Machine-learning estimates, not calculations

θ-Al<sub>2</sub>O<sub>3</sub>, nitrogen dopant on an oxygen site paired with interstitial chlorine (N<sub>O</sub>–Cl<sub>i</sub>) | surrogate HSE06 | binding energy E<sub>b</sub> (N<sub>O</sub><sup>2+</sup> + Cl<sub>i</sub><sup>+</sup> -> (N<sub>O</sub>-Cl<sub>i</sub>)<sup>3+</sup>, positive means attraction) 0.3 eV
InGaZnO<sub>4</sub> (indium gallium zinc oxide) [P2/m, #10], rhenium dopant on an indium site paired with a tungsten dopant on an indium site (Re<sub>In</sub>–W<sub>In</sub>), atomically ordered alloy | surrogate HSE06 | binding energy E<sub>b</sub> (Fermi level at the conduction band minimum, positive means attraction) 0.34 eV